ML-DFT (r2SCAN) gives PdTe2 on In2AsP(001) an interface energy of 0.56 J/m². ML-DFT (r2SCAN) gives IrSn on CdS(000-1) an interface energy of 0.75 J/m². ML-DFT (r2SCAN) gives the La2Sn5/3C-SiC(001) interface an interface energy of 1.70 J/m². ML-DFT (r2SCAN) predicts that Zn on AlGaSb2(001) has an interface energy of 0.57 J/m². ML-DFT (r2SCAN) predicts that Ta3Au on Si(111), with segregated B has an interface energy of 0.54 J/m². ML-DFT (r2SCAN) gives the Ba/BeTe(001) interface an interface energy of -2.84 J/m². ML-DFT (r2SCAN) gives IrSi on O-terminated diamond(001) an interface energy of -1.01 J/m². ML-DFT (r2SCAN) gives the ScNiGa2/Si(110) interface an interface energy of 0.64 J/m². ML-DFT (r2SCAN) predicts that the NiP/GaP(110) interface has an interface energy of 1.22 J/m². ML-DFT (r2SCAN) predicts that the HfH2/GaSb(001) interface has an interface energy of 0.97 J/m². ML-DFT (r2SCAN) gives ZrIr2 on c-BN(110) an interface energy of 3.55 J/m². ML-DFT (r2SCAN) predicts that Ag3In on GaAs(110) has an interface energy of 0.74 J/m².